Estimates from a network trained on simulations for materials that may not exist (not calculations):

1. CaHfSi$_{3}$O$_{9}$ (P$\bar{6}$c2): ML-DFT-r2SCAN hole mass 3.04 m_0
2. Zn$_{6}$P$_{2}$S$_{3}$ (I$\bar{4}$m2): ML-r2SCAN+rVV10 modulus of rigidity 40.7 GPa
3. Ge/Zn$_{0.8125}$Cd$_{0.1875}$Se interface (substrate: Ge$_{0.9}$Sn$_{0.1}$(001)): ML-HSE06 + SOC (remark: this method failed a lab check) VBO (first layer − the second layer) 1.43 eV
4. melt-quenched amorphous In$_{0.25}$Ge$_{0.22}$Te$_{0.53}$: ML-DFT-r2SCAN (remark: a learned potential made the glass) ε$_{s}$ 25.4
5. amorphous B74Si26 oxide: ML-r2SCAN+rVV10 (remark: a learned potential made the glass) material density 2.05 g/cc
6. FrMgGaF$_{6}$ (Imma): ML-DFT-HSE06 estimated E$_{g}$ 7.96 eV
7. In$_{0.5}$Al$_{0.375}$Ga$_{0.125}$As/In$_{0.8125}$Ga$_{0.1875}$As$_{0.5}$P$_{0.5}$ interface (substrate: GaAs(110)): ML-HSE06 + SOC (remark: this method failed a lab check) CBO (second layer − the first layer) -0.23 eV
8. melt-quenched amorphous Al$_{0.58}$Ta$_{0.31}$Mg$_{0.11}$O$_{1.755}$: an ML model of a learned potential mass density ρ$_{m}$ 4.92 g/cc
9. GaAlAsP (I2$_{1}$2$_{1}$2$_{1}$): ML-HSE06 with spin-orbit coupling where it matters, averaged at 300 K average hole effective mass (HSE06) 0.49 m_0
10. amorphous Sc0.9Co0.1O1.45 on Ge: ML-r2SCAN with hybrid band edges (remark: a learned potential made the glass; this method failed a lab check) electron barrier height 2.47 eV
11. La$_{3}$YO$_{6}$ (R$\bar{3}$), zirconium substituting for lanthanum (Zr$_{\mathrm{La}}$): ML-r2SCAN with HSE06 band edges (remark: further charges may be stable) (−1/0) level relative to the valence band maximum 5.13 eV
12. MgCdTeSe (R3m), aluminum substituting for magnesium (Al$_{\mathrm{Mg}}$): ML-DFT-HSE06 (remark: further charges may be stable) (−1/0) level relative to the valence band maximum 2.00 eV
13. largely disordered PtTl gate electrode on a-HfO$_{2}$: ML-DFT-r2SCAN (remark: a learned potential made the glass) unrelaxed work of adhesion 0.58 J m-2
14. Si$_{0.03125}$Ge$_{0.96875}$/Zn$_{0.5625}$Mg$_{0.4375}$S$_{0.75}$Te$_{0.25}$ interface (substrate: GaAs(001)): ML-HSE06 + SOC (remark: this method failed a lab check) VBO (first layer − the second layer) 1.57 eV
15. La4BBi2 (I-42d): ML-r2SCAN+rVV10 formation energy -0.78 eV per atom
16. CaAg$_{2}$SiS$_{4}$ (I222), interstitial beryllium atom (Be$_{\mathrm{i}}$): an ML model of the study of a defect (r2SCAN+rVV10, against HSE06's band edges) (remark: further charges may be stable) energy of formation of the defect with the Fermi energy at the gap centre, in the growth limit that favours it 2.84 eV
17. monolayer PdS2 on RhTe2: ML-r2SCAN+rVV10 with HSE06 band edges (remark: this method failed a lab check) barrier height Φ$_{Bn}$ 0.96 eV
18. NiMo7 (P4/mmm): ML-DFT-r2SCAN plasma energy 5.26 eV
19. Ca$_{2}$AlMoO$_{6}$ (P2$_{1}$/c): ML-DFT-r2SCAN estimated E$_{g}$ 0.14 eV
20. RaNd4Si4O15 (R-3): ML-DFT-r2SCAN average linear thermal expansion coefficient at room temperature 8.5 ppm/°C
21. film of trigonal ZrTe$_{2}$(0001) on cubic Bi$_{2}$Ru$_{2}$O$_{7}$(110): ML-r2SCAN+rVV10 (remark: this method failed a lab check) work of separation 0.46 J m-2
22. YAsO4 (I41/amd): ML-DFT-HSE06 (remark: without LO-TO splitting) maximum zone-center phonon frequency (no LO-TO splitting) 908 cm⁻¹
23. Zr3InN (Cmcm), (130) surface: ML-DFT-r2SCAN vacuum work function 3.79 eV
24. BiSb$_{2}$Pb$_{3}$ (R$\bar{3}$m): ML-DFT-r2SCAN formation energy 0.00 eV per atom